Machine-learning estimates, not calculations

When KTbS<sub>2</sub> (10-11)/As<sub>2</sub>Te<sub>3</sub> (001) is calculated with ML-predicted r2SCAN+rVV10, the interface separation energy is 0.4 J/m². We ran ML-predicted r2SCAN+rVV10 on NiSi<sub>2</sub> (111)/RbCl (100) (remark: this method failed a lab check: work of separation) and found that its interface separation energy is 0.31 J/m². We ran ML-predicted r2SCAN+rVV10 on CaF<sub>2</sub> (110)/Pb<sub>2</sub>O<sub>3</sub> (100) and found that its interface separation energy is 1.06 J/m². We ran ML-predicted r2SCAN+rVV10 on MoC (10-10)/Ta<sub>3</sub>Al<sub>2</sub>C (110) and found that its interface separation energy is 4.41 J/m². We ran ML-predicted r2SCAN+rVV10 on Bi (0001)/TaB (001) and found that its interface separation energy is 1.66 J/m². When Ru<sub>7</sub>B<sub>3</sub> (10-10)/TaSb<sub>2</sub> (20-1) is calculated with ML-predicted r2SCAN+rVV10, the interface separation energy is 2.83 J/m². We ran ML-predicted r2SCAN+rVV10 on Ni (100)/ZnF<sub>2</sub> (101) (remark: this method failed a lab check: work of separation) and found that its interface separation energy is 1.01 J/m². We ran ML-predicted r2SCAN+rVV10 on Ni<sub>3</sub>Si (100)/TeO<sub>2</sub> (100) (remark: this method failed a lab check: work of separation) and found that its interface separation energy is 1.58 J/m². When C2/m Hf2Te(001) on C2/m As2Te3(001) is calculated with ML-predicted r2SCAN+rVV10 (remark: this method failed a lab check: work of separation), the interface separation energy is 0.87 J/m². We ran ML-predicted r2SCAN+rVV10 on Fm-3m Cs2PtCl6(111) on R-3 MgPSe3(0001) and found that its interface separation energy is 0.21 J/m². When Pr (0001)/LaCd (111) is calculated with ML-predicted r2SCAN+rVV10, the interface separation energy is 1.74 J/m². When Cu<sub>2</sub>ZnSnS<sub>4</sub> (100)/CaSb<sub>2</sub>O<sub>6</sub> (10-12) is calculated with ML-predicted r2SCAN+rVV10, the interface separation energy is 1.08 J/m².